Surrogate-model predictions

Compound	Theory	Remark	Result
hexagonal Sr (0001) covered by β-Ta2N (10-10)	surrogate r2SCAN+rVV10	-	ideal work of separation (W_sep) 2.18 J m-2
cubic Si (111) covered by cubic ZrRh3 (100)	surrogate r2SCAN+rVV10	this method failed a lab check: work of separation	ideal work of separation (W_sep) 5.32 J m-2
P42/mnm MoO2(101) on P6222 NbSi2(0001)	surrogate r2SCAN+rVV10	-	ideal work of separation (W_sep) 2.55 J m-2
Pm-3m LaPb3(111) on P-6m2 InSe(0001)	surrogate r2SCAN+rVV10	this method failed a lab check: work of separation	ideal work of separation (W_sep) 0.45 J m-2
orthorhombic perovskite YScO3 (001) covered by orthorhombic LaRhO3 (001)	surrogate r2SCAN+rVV10	-	ideal work of separation (W_sep) 3.57 J m-2
anti-ThCr2Si2-type Gd2BiO2 (001) covered by inverse perovskite Ti3AlN (100)	surrogate r2SCAN+rVV10	-	ideal work of separation (W_sep) 2.23 J m-2
cubic ZrO2 (110) covered by cubic Mo3Ga (110)	surrogate r2SCAN+rVV10	this method failed a lab check: work of separation	ideal work of separation (W_sep) 2.26 J m-2
R-3m B6P(01-12) on Fd-3m ZnFe2O4(111)	surrogate r2SCAN+rVV10	-	ideal work of separation (W_sep) 1.92 J m-2
NiAl (110) deposited on Li2O (111)	surrogate r2SCAN+rVV10	this method failed a lab check: a work of adhesion's change between two substrates	separation work 0.62 J m-2
Au (001) deposited on Mo2C (110)	surrogate r2SCAN+rVV10	this method has passed no lab check, and failed one on pairs that react	separation work 3.32 J m-2
tetragonal Ta3B2 (110) covered by cubic NbC (100)	surrogate r2SCAN+rVV10	-	ideal work of separation (W_sep) 4.12 J m-2
P-3m1 Ta2C(0001) on Fm-3m Co(110)	surrogate r2SCAN+rVV10	-	ideal work of separation (W_sep) 4.73 J m-2
Pt3Sn (111) deposited on Ta-terminated tungsten carbide-structured TaN (10−11)	surrogate r2SCAN+rVV10	this method has passed no lab check, and failed one on pairs that react	separation work 4.35 J m-2
Pm-3m PdCu3(100) on Cmcm HfSi2(010)	surrogate r2SCAN+rVV10	-	ideal work of separation (W_sep) 4.39 J m-2
monoclinic Y2GeO5 (10-1) covered by cubic SiC2N4 (100)	surrogate r2SCAN+rVV10	-	ideal work of separation (W_sep) 1.09 J m-2
cubic YB12 (111) covered by orthorhombic SrSn (010)	surrogate r2SCAN+rVV10	-	ideal work of separation (W_sep) 1.98 J m-2
trigonal SrZn2P2 (0001) covered by cubic Laves phase MgCu2 (100)	surrogate r2SCAN+rVV10	this method failed a lab check: work of separation	ideal work of separation (W_sep) 1.66 J m-2
cubic CdSe (110) covered by cubic GaSb (110)	surrogate r2SCAN+rVV10	-	ideal work of separation (W_sep) 1.12 J m-2
Fd-3m Lu2Sn2O7(110) on P21/m HfSe3(10-1)	surrogate r2SCAN+rVV10	-	ideal work of separation (W_sep) 1.17 J m-2
tetragonal Na2HgO2 (001) covered by cubic MgAg (111)	surrogate r2SCAN+rVV10	this method failed a lab check: work of separation	ideal work of separation (W_sep) 0.97 J m-2
P6/mmm MgB2(10-11) on R-3m Y2C(0001)	surrogate r2SCAN+rVV10	-	ideal work of separation (W_sep) 2.46 J m-2
cubic CoSi2 (111) covered by cubic YSb (100)	surrogate r2SCAN+rVV10	-	ideal work of separation (W_sep) 1.61 J m-2
P21/m MoTe2(001) on Im-3m W(100)	surrogate r2SCAN+rVV10	-	ideal work of separation (W_sep) 2.15 J m-2
cubic BP (110) covered by orthorhombic Ta3S2 (010)	surrogate r2SCAN+rVV10	this method failed a lab check: work of separation	ideal work of separation (W_sep) 1.15 J m-2
rhombohedral KPrS2 (10-14) covered by hexagonal GaS (0001)	surrogate r2SCAN+rVV10	-	ideal work of separation (W_sep) 0.28 J m-2
PbFCl-type LaSF (001) covered by P-AuBr (001)	surrogate r2SCAN+rVV10	-	ideal work of separation (W_sep) 0.31 J m-2
Pm-3m CoAl(110) on Aem2 Bi2TeO5(100)	surrogate r2SCAN+rVV10	this method failed a lab check: work of separation	ideal work of separation (W_sep) 0.99 J m-2
P63/mmc Hf3Al3C5(0001) on P6/mmm ThIr5(0001)	surrogate r2SCAN+rVV10	-	ideal work of separation (W_sep) 4.28 J m-2
Ga (010) deposited on HfSi (210)	surrogate r2SCAN+rVV10	this method has passed no lab check, and failed one on pairs that react	separation work 2.07 J m-2
tetragonal CdSiAs2 (110) covered by orthorhombic Y3Ge4 (001)	surrogate r2SCAN+rVV10	this method failed a lab check: work of separation	ideal work of separation (W_sep) 1.51 J m-2
Imma Zn2SnO4(001) [spinel (100)] on Cmc21 Bi2GeO5(100)	surrogate r2SCAN+rVV10	-	ideal work of separation (W_sep) 1.51 J m-2
Fm-3m ZrC(100) on I4/mcm Ba3SiO5(001)	surrogate r2SCAN+rVV10	this method failed a lab check: work of separation	ideal work of separation (W_sep) 1.02 J m-2